Estimates for ideal, clean interfaces

Q: What does estimated r2SCAN+rVV10 give for cubic Co2MnGa(100)/hexagonal Co(10-10)?
A: The interfacial work of separation is 4.82 J m-2.

Task: estimate the estimated r2SCAN+rVV10 result for monoclinic MoO2(100)/orthorhombic LaRh(001).
Answer: interfacial work of separation 1.81 J m-2